{"formula": "Pt(100) on a SnF3(100) substrate", "xc": "ML-r2SCAN+rVV10 with HSE06 band edges", "remark": "this method failed a lab check", "ΦBn [eV]": 1.75}
{"formula": "Ta2Ni(110) on a SrO(100) substrate", "xc": "ML-r2SCAN+rVV10 with HSE06 band edges", "remark": "this method failed a lab check", "ΦBn [eV]": 0.42}
{"formula": "hexagonal Co(0001) on a B(10-11) substrate", "xc": "ML-r2SCAN+rVV10 with HSE06 band edges", "remark": "this method failed a lab check", "ΦBn [eV]": 1.55}
{"formula": "Ni(110) on an YScO3(100) substrate", "xc": "ML-r2SCAN+rVV10 with HSE06 band edges", "remark": "this method failed a lab check", "ΦBn [eV]": 2.73}